Estimates only: a machine-learned model predicted what each named method would give, and no value below is a calculation or measurement. Some random noise has been added.

Going by estimated r2SCAN, the segregation energy (minimum dopant energy over interface sites minus its energy within the semiconductor) for an extra Pd atom between lattice sites in the interfacial region of Er/Si(110) (remark: an idealized interface) should be -2.1 eV.
The estimated r2SCAN prediction for the relaxed work of adhesion of Al3Sc(111) on C40-type TaSi2(0001) with 0.17 ML of C between them (remark: not checked against measurements) is about 2.9 J/m2.
In this work, the interfacial work of separation for the interface between Ag(111) and B-ended TiB2(0001) (aluminium diboride structure) containing P at a dose of 1.1e15 cm^-2 (remark: not checked against measurements) at the estimated r2SCAN level is 1.0 J/m².
Estimated r2SCAN predicts the segregation energy (dopant energy at the best interface site minus that inside the semiconductor) for substitutional P on the Si site sitting between the Au3Zn film and the Si(111) surface (remark: an idealized interface) to be -0.6 eV.
For a system consisting of TiN(001)/MoB(112) (α-MoB structure) with 1.4e15 S atoms per square centimetre between film and substrate (remark: this method has passed no lab check, and failed one on pairs that react), the estimated r2SCAN+rVV10 relaxed separation energy per unit area is 1.12 J/m2.
Method: estimated r2SCAN; property: best-site segregation energy; structure: Bi at a site normally held by Ge at the buried interface of YNi-covered Ge(110) (remark: an idealized interface); value: about -1.71 eV.
For the Sr(111)/TaN-ended ε-Fe2N-type Ta2N(-12-11) junction incorporating a sheet density of 1.2e15 P atoms per cm² (remark: this method has passed no lab check, and failed one on pairs that react), we find the estimated r2SCAN+rVV10 relaxed work of separation to be 2.75 J/m².
For reference, the estimated r2SCAN dopant segregation energy (positive if the dopant prefers the semiconductor interior to every interface site) for an interstitial Pd atom at the plane of contact between Yb and SiGe(001) (remark: an idealized interface) is about -2.23 eV.
Evaluating the trap binding energy (last interstitial only, all species neutral, positive if trapped) for an extra Zn atom between lattice sites bound to a vacancy whose nearest neighbours include two Te in Ge (Fd-3m) with estimated HSE06 gives 2.89 eV.
The best-site segregation energy for the Zn interstitial at the interface that Si(001) forms with WSi2 (remark: an idealized interface), according to estimated r2SCAN, is about -2.4 eV.
If estimated r2SCAN+rVV10 is used for Zn(0001) on Al-ended 211 MAX-type Ti2AlC(0001) with Mn at 12.4 atoms per nm² trapped beneath the film (remark: this method has passed no lab check, and failed one on pairs that react), the resulting relaxed separation work is 3.59 J/m².
With exchange and correlation described by estimated HSE06, the neutral-pair binding energy for substitutional Li on the Ge site and O occupying one Ge site side by side in SiGe (F-43m) is 2.5 eV.
The entry for rock salt-type TiC(001) coated with Tl(0001), with N at a dose of 5.4e14 cm^-2 at the boundary (remark: not checked against measurements) records the estimated r2SCAN film-substrate work of separation (including relaxation, with the impurity remaining on the surface where it is more stable) as about 0.7 J/m².
Estimated r2SCAN best-site segregation energy (interface minus semiconductor interior) for the Cu/Si(111) interface with a single Co interstitial (remark: an idealized interface): about -1.50 eV.
Our estimated r2SCAN estimate of the segregation energy (dopant energy at the best interface site minus that inside the semiconductor) for the amorphous Si0.7Ge0.3O2/Si(001) interface with a single Bi atom replacing Si (remark: an idealized interface; a learned potential made the glass) is -0.66 eV.
